{"formula": "Rb2NbGeB3O10", "sg": "Cc", "xc": "ML-r2SCAN", "electronic contribution to the dielectric constant from r2SCAN": 3.0}
{"formula": "K3Rb3Zr2Cu8Te11", "sg": "R3c, no. 161", "xc": "ML-HSE06", "high-frequency dielectric constant ε∞": 6.0}
{"formula": "RhAsSe", "sg": "P213", "xc": "ML-r2SCAN", "electronic contribution to the dielectric constant from r2SCAN": 19}
{"formula": "MnS", "sg": "P6_3mc, no. 186", "xc": "ML-HSE06", "high-frequency dielectric constant ε∞": 4.9}
{"formula": "MgP2N4", "sg": "Cc, no. 9", "xc": "ML-HSE06", "high-frequency dielectric constant ε∞": 3.9}
{"formula": "GaAgGe2Se2S4", "sg": "Cc", "xc": "ML-r2SCAN", "electronic contribution to the dielectric constant from r2SCAN": 6.1}
{"formula": "Mg2CdF6", "sg": "P-31m, no. 162", "xc": "ML-HSE06", "high-frequency dielectric constant ε∞": 2.1}
{"formula": "BaGe2As2", "sg": "P42mc", "xc": "ML-HSE06", "high-frequency dielectric constant ε∞": 12}
{"formula": "Sr2MnOS3", "sg": "Cmc2_1, no. 36", "xc": "ML-r²SCAN and HSE06", "high-frequency dielectric constant ε∞": 5.9}
{"formula": "BiSbTe2S", "sg": "R3m, no. 160", "xc": "ML-HSE06", "high-frequency dielectric constant ε∞": 20}
{"formula": "K5(PO4)F2", "sg": "Amm2", "xc": "ML-r²SCAN and HSE06", "high-frequency dielectric constant ε∞": 2.1}
{"formula": "Sr3Cu2O4Br2", "sg": "I4/mmm, no. 139", "xc": "ML-r2SCAN", "electronic contribution to the dielectric constant from r2SCAN": 5.0}
{"formula": "NbTeSeI2", "sg": "P1, no. 1", "xc": "ML-HSE06", "high-frequency dielectric constant ε∞": 7.3}
{"formula": "Mg2VN3", "sg": "Cmc2_1, no. 36", "xc": "ML-HSE06", "high-frequency dielectric constant ε∞": 5.4}
{"formula": "Ba2Sr3CaTe6", "sg": "C2/m", "xc": "ML-r²SCAN and r²SCAN+rVV10", "high-frequency dielectric constant ε∞": 5.5}
{"formula": "Ti3Ni3Sb4", "sg": "I-43d, no. 220", "xc": "ML-r²SCAN and HSE06", "high-frequency dielectric constant ε∞": 30}
{"formula": "KSrPS4", "sg": "P2/m, no. 10", "xc": "ML-HSE06", "high-frequency dielectric constant ε∞": 3.7}
{"formula": "RuP4", "sg": "Cc, no. 9", "xc": "ML-HSE06", "high-frequency dielectric constant ε∞": 14}
{"formula": "ScAlTiO5", "sg": "Cc, no. 9", "xc": "ML-r2SCAN", "electronic contribution to the dielectric constant from r2SCAN": 4.5}
{"formula": "GaRh3O6", "sg": "R3m", "xc": "ML-PBEsol", "high-frequency dielectric constant ε∞": 11}
{"formula": "Al3AsTeS2", "sg": "P212121", "xc": "ML-r2SCAN", "electronic contribution to the dielectric constant from r2SCAN": 6.0}
{"formula": "KSnCl3", "sg": "Pnma", "xc": "ML-r²SCAN+rVV10 and HSE06", "high-frequency dielectric constant ε∞": 3.5}
{"formula": "YWO4", "sg": "Cmmm, no. 65", "xc": "ML-HSE06", "high-frequency dielectric constant ε∞": 4.7}
{"formula": "TeI2", "sg": "C2/m, no. 12", "xc": "ML-HSE06", "high-frequency dielectric constant ε∞": 9}